formula  theory  interface dipole barrier [eV]
Co2B(101)/trigonal SiO2(01-11) interface  ML-r2SCAN+rVV10  -1.7
I4/mcm KN3(112) on R-3m Bi2Te2S(0001)  ML-r2SCAN+rVV10  -0.2
Bi2GeO5(110)/NaH(100) interface  ML-r2SCAN+rVV10  0.2
ferroelectric orthorhombic HfO2(110)/Sb2S3(100) interface  ML-r2SCAN+rVV10  -0.6
P-3m1 Ba5Nb4O15(0001) on Fm-3m NaCl(100)  ML-r2SCAN+rVV10  -1.3
Ag2O3(010)/GaAs(110) interface  ML-r2SCAN+rVV10  1.5
AgInSe2(101)/tetragonal HfO2(001) interface, lattice match 3  ML-r2SCAN+rVV10  0.1
MgO(100)/InSe(0001) (P6_3/mmc) interface, lattice match 2  ML-r2SCAN+rVV10  0.0
ZrTe2(0001)/rhombohedral LaAlO3(11-20) interface  ML-r2SCAN+rVV10  0.0
Rb2Se(111)/B6O(01-12) interface  ML-r2SCAN+rVV10  -3.4
GdScO3(110)/cubic CdSe(110) interface  ML-r2SCAN+rVV10  -1.3
TiSi(001)/La2TiO5(001) interface  ML-r2SCAN+rVV10  1.8
BaTe2(101)/hexagonal MoTe2(0001) interface  ML-r2SCAN+rVV10  -0.1
SrIn2O4(100)/ZnGa2O4(110) interface  ML-r2SCAN+rVV10  -1.4
Cu3NbS4(110)/MgTi2O5(001) interface  ML-r2SCAN+rVV10  0.7
CuSe2(010)/Ca2Al2O5(010) interface  ML-r2SCAN+rVV10  0.2
NaO(10-10)/cubic CuI(110) interface  ML-r2SCAN+rVV10  -2.0
CsICl2(01-12)/cubic SrZrO3(100) interface  ML-r2SCAN+rVV10  0.4
Tl(10-11)/CuPN2(100) interface  ML-r2SCAN+rVV10  -1.6
P21/c NdS2(100) on P42/mnm MgH2(110)  ML-r2SCAN+rVV10  0.4
Sr2TiO4(001)/BaSrTi2O6(110) [perovskite (100)] interface  ML-r2SCAN+rVV10  -2.8
Im-3m Mo(100) on Immm K2PtS2(001)  ML-r2SCAN+rVV10  3.0
InP(110)/Gd2Ti2O7(110) interface  ML-r2SCAN+rVV10  1.3
MoSe2(0001)/InP(100) interface, lattice match 2  ML-r2SCAN+rVV10  -0.2